Surrogate-model predictions

estimated r2SCAN gives Ga migration by the interstitial mechanism in SiO2 [P3221] (α-quartz, charge 0) a migration barrier of 0.62 eV.
surrogate HSE06 predicts that the complex formed by a F dopant on an O site and a Re dopant on a Mg site in MgO [No. 225] has a pair binding energy (F(O)⁺¹ + Re(Mg)⁻¹ + e⁻ ⇌ (F(O)-Re(Mg))⁻¹, isolated defects minus complex) of 1.07 eV.
ML-predicted HSE06 gives the complex formed by a C dopant on a La site and a N dopant on an O site in rhombohedral perovskite LaAlO3 (remark: shallow levels aren't counted) a (0/−2) transition level above the valence band of 3.63 eV.
surrogate HSE06 gives Ga on Ge's site next to interstitial F in α-quartz GeO2 [P3121] (remark: shallow levels aren't counted) a (+1/0) donor level above the valence band of 0.44 eV.
ML-r2SCAN predicts that Fe interstitial migration in HfO2 [No. 29] (polar orthorhombic, charge state +2) has a migration barrier of 2.58 eV.
surrogate HSE06 predicts that As on O's site next to interstitial Co in monoclinic ZrO2 [P21/c] (remark: shallow levels aren't counted) has a (+3/+2) triple donor level above the valence band of 2.02 eV.
ML-estimated HSE06 gives Sn migration by the vacancy mechanism in SiC [P63mc] (4H, on Si's site, paired with a vacancy of Si, charge -1) a migration barrier of 4.09 eV.
estimated HSE06 predicts that Mg on Zn's site next to Mg on Zn's site in wurtzite ZnO [P63mc] has a pair binding energy (Fermi energy at the valence band edge, isolated defects minus complex) of -0.01 eV.
ML-predicted HSE06 predicts that the complex formed by an Y dopant on a Ga site and Co in an interstitial position in cubic GaAs has a pair binding energy (Fermi energy at the valence band edge, isolated defects minus complex) of 0.15 eV.
surrogate HSE06 gives Nb on Al's site next to interstitial Al in wurtzite AlN [P63mc] (remark: shallow levels aren't counted) a (+2/+1) double donor level above the valence band of 3.14 eV.
estimated HSE06 gives Fe on Be's site next to Si on Be's site in wurtzite BeO [P63mc] a pair binding energy (neutral defects, isolated defects minus complex) of 0.94 eV.
ML-estimated HSE06 gives the complex formed by a Cl dopant on a N site and a N interstitial in wurtzite GaN a pair binding energy (Cl(N)⁺² + N(i)⁻¹ ⇌ (Cl(N)-N(i))⁺¹, isolated defects minus complex) of 1.62 eV.
ML-HSE06 gives Cr on C's site next to interstitial N in C [Fd-3m] (remark: shallow levels aren't counted) a (0/−1) acceptor level above the valence band of 3.79 eV.
surrogate HSE06 predicts that the complex formed by a Hf dopant on an Al site and Mn in an interstitial position in sapphire (Al2O3) has a pair binding energy (Hf(Al)⁺¹ + Mn(i)⁺² ⇌ (Hf(Al)-Mn(i))⁺³, isolated defects minus complex) of -0.71 eV.
surrogate HSE06 predicts that the complex formed by an Y dopant on a Zr site and a vacancy on the Hf sublattice in HfZrO4 [No. 7] (atomically ordered alloy) has a pair binding energy (Fermi energy at mid-gap, isolated defects minus complex) of -0.4 eV.
surrogate HSE06 predicts that interstitial K next to interstitial N in β-Ga2O3 [C2/m] has a pair binding energy (K(i)⁺¹ + N(i)⁻¹ ⇌ (K(i)-N(i))⁰, isolated defects minus complex) of 0.95 eV.